Estimated by a model fitted to DFT

compound  method  remark  result
β-BeO2H2(001)/tetragonal MgH2(100) stack  ML-predicted r2SCAN+rVV10  -  work per unit area to separate the interface into two free surfaces 1.1 J m⁻²
P4/mbm YB4(100) on Fd-3m Bi2Ru2O7(111)  ML-predicted r2SCAN+rVV10  -  work per unit area to separate the interface into two free surfaces 3.4 J m⁻²
I4/mcm W5Si3(100) on P63/mmc Ru(10-11)  ML-predicted r2SCAN+rVV10  -  work per unit area to separate the interface into two free surfaces 3.8 J m⁻²
cubic YZn(100)/B20 PdGa(111) stack  ML-predicted r2SCAN+rVV10  -  work per unit area to separate the interface into two free surfaces 3.6 J m⁻²
tetragonal NbP(001)/rock-salt NdSb(100) stack  ML-predicted r2SCAN+rVV10  -  work per unit area to separate the interface into two free surfaces 2.4 J m⁻²
tetragonal CrO2(100)/rock-salt HoS(100) stack  ML-predicted r2SCAN+rVV10  -  work per unit area to separate the interface into two free surfaces 2.7 J m⁻²
cubic NaBr(100)/cubic SrS(100) stack  ML-predicted r2SCAN+rVV10  -  work per unit area to separate the interface into two free surfaces 0.7 J m⁻²
cubic LaMg2(100)/CsCl-type HoHg(111) stack  ML-predicted r2SCAN+rVV10  -  work per unit area to separate the interface into two free surfaces 2.1 J m⁻²
tetragonal TaP(101)/rhombohedral LiPb(10-11) stack  ML-predicted r2SCAN+rVV10  -  work per unit area to separate the interface into two free surfaces 1.9 J m⁻²
orthorhombic NbB(010)/β-Ag2MoO4(110) stack  ML-predicted r2SCAN+rVV10  this method failed a lab check: work of separation  work per unit area to separate the interface into two free surfaces 3.1 J m⁻²
Pnma IrGe(001) on I4/mcm W2B(101)  ML-predicted r2SCAN+rVV10  -  work per unit area to separate the interface into two free surfaces 4.3 J m⁻²
orthorhombic Sr2Nb2O7(010)/cubic PbTiO3(110) stack  ML-predicted r2SCAN+rVV10  -  work per unit area to separate the interface into two free surfaces 1.1 J m⁻²
rutile IrO2(110)/ε-GaSe(0001) stack  ML-predicted r2SCAN+rVV10  this method failed a lab check: work of separation  work per unit area to separate the interface into two free surfaces 0.5 J m⁻²
C2/m Ni3Sn4(100) on Fm-3m Ag(100)  ML-predicted r2SCAN+rVV10  -  work per unit area to separate the interface into two free surfaces 2 J m⁻²
orthorhombic SrZrO3(101)/double perovskite Ca3WO6(001) stack  ML-predicted r2SCAN+rVV10  -  work per unit area to separate the interface into two free surfaces 2.8 J m⁻²
hexagonal Ti5Si3(10-10)/cubic LaPb3(100) stack  ML-predicted r2SCAN+rVV10  -  work per unit area to separate the interface into two free surfaces 2.4 J m⁻²
cubic ZrMo2(110)/fluorite CaF2(110) stack  ML-predicted r2SCAN+rVV10  this method failed a lab check: work of separation  work per unit area to separate the interface into two free surfaces 1.2 J m⁻²
monoclinic TaAs2(20-1)/trigonal PtSe2(0001) stack  ML-predicted r2SCAN+rVV10  -  work per unit area to separate the interface into two free surfaces 0.5 J m⁻²
chalcopyrite CaGeN2(110)/rhombohedral Sb2Te3(0001) stack  ML-predicted r2SCAN+rVV10  -  work per unit area to separate the interface into two free surfaces 0.4 J m⁻²
fluorite-type PtIn2(111)/bcc W(110) stack  ML-predicted r2SCAN+rVV10  -  work per unit area to separate the interface into two free surfaces 2.8 J m⁻²
hexagonal Sc5Ge3(10-10)/orthorhombic CoB(210) stack  ML-predicted r2SCAN+rVV10  -  work per unit area to separate the interface into two free surfaces 3.5 J m⁻²
CsCl-type TlCl(110)/zinc-blende AlSb(110) stack  ML-predicted r2SCAN+rVV10  -  work per unit area to separate the interface into two free surfaces 0.4 J m⁻²
Au(001) on LaAlO3(11−20) (rhombohedral perovskite structure)  ML-predicted r2SCAN+rVV10  this method failed a lab check: a work of adhesion's change between two substrates  reversible work per unit area to separate the interface into two free surfaces 0.9 J m⁻²
film of Fe(110) on anatase-type TiO2(101)  ML-predicted r2SCAN+rVV10  this method failed a lab check: a work of adhesion's change between two substrates  reversible work per unit area to separate the interface into two free surfaces 1.5 J m⁻²